Surrogate-model predictions for real and hypothetical materials

VRh6Sc5 (No. 65) / ML-r2SCAN meta-GGA / elastic tensor component C44 64 GPa
CaLa3Zn9In3Rh6 (No. 123) / ML-r2SCAN meta-GGA / elastic tensor component C44 36 GPa
Ta2MoS2Se4 (No. 160) / ML-r2SCAN+rVV10 / elastic tensor component C44 9 GPa
lanthanum zinc titanate (La2ZnTiO6) (No. 14) / ML-r2SCAN meta-GGA / elastic tensor component C44 87 GPa
K2ZnCr4Pd6Pt10 (No. 7) / ML-r2SCAN meta-GGA / elastic tensor component C44 45 GPa
SrCuRhSb2 (No. 129) / ML-r2SCAN meta-GGA / elastic tensor component C44 29 GPa
YInZn4 (P4/mmm) / ML-r2SCAN meta-GGA / elastic tensor component C44 41 GPa
AlV9S18 (No. 164) / ML-r2SCAN meta-GGA / elastic tensor component C44 29 GPa
Zr3Co3Ga (Cmcm) / ML-r2SCAN meta-GGA / elastic tensor component C44 35 GPa
Sc3Pd4Ti2 (No. 164) / ML-r2SCAN meta-GGA / elastic tensor component C44 26 GPa
Cs4CdBi2 (R-3m) / ML-r2SCAN+rVV10 / elastic tensor component C44 3 GPa
SnBe3S4 (No. 123) / ML-r2SCAN+rVV10 / elastic tensor component C44 31 GPa
YbNi2 (Fd-3m) / ML-r2SCAN meta-GGA / elastic tensor component C44 60 GPa
FeAs2Pt6Rh6 (No. 160) / ML-r2SCAN meta-GGA / elastic tensor component C44 70 GPa
LaTiCu4Al2 (No. 123) / ML-r2SCAN meta-GGA / elastic tensor component C44 56 GPa
BiNiB3O7 (No. 39) / ML-r2SCAN+U / elastic tensor component C44 105 GPa